{"compound": "Fm-3m Co2MnSi(111) on P63mc Al4SiC4(10-10)", "method": "ML-r2SCAN+rVV10", "remark": "this method failed a lab check", "work of separation [J m-2]": 3.5}
{"compound": "tetragonal SrLaB2AtO5", "space_group": "P-4m2", "method": "ML-r2SCAN", "me* [mₑ]": 1.8}